# ML estimates for possibly hypothetical materials (not first-principles results)

Calculations on an oxygen vacancy in monoclinic Ca₂RuO₄ (P2₁/c) with ML-hybrid DFT (HSE06) (remark: further charges may be stable) yield a (0/-) defect level below the bottom of the conduction band of 0.6 eV. Calculations on monoclinic La₂CrVS₆ (P2₁/c) with ML-DFT (r2SCAN) yield a wavenumber of the most intense infrared band of 231 cm^-1. Calculations on orthorhombic GeS₂ (Fdd2) with ML-r²SCAN+rVV10 yield an energy separation between the two highest valence bands of 0.00 eV. Calculations on MgBe4S5 (P2) with ML-r²SCAN+rVV10 shifted to the HSE06 gap yield an estimated onset energy in excess of the band gap E_g of 0.91 eV. With ML-r²SCAN+rVV10, we obtain for monoclinic LiB(OH)₄ (P2₁/c) a density of states effective mass for electrons of 0.6 mₑ. With ML-DFT (r2SCAN), we obtain for orthorhombic O₉Rh₁₂Hg₅ (Cmmm) a DOS(E_F) of 0.47 per eV per atom. Calculations on orthorhombic Ca₂ZnIn₂GaCu₂ (Cmc2₁) with ML-DFT (r2SCAN) yield a second-order elastic constant C12 of 34 GPa. With ML-r²SCAN+rVV10, we obtain for monoclinic Bi₄Te₃S₃ (Cm) an average speed of sound of 1.8 km s⁻¹.